Machine-learning estimates, not calculations

bcc Na(100) grown on tetragonal BaNb$_4$O$_6$(100)
functional: ML-estimated r²SCAN+rVV10
W$_{sep}$: 0.8 J/m²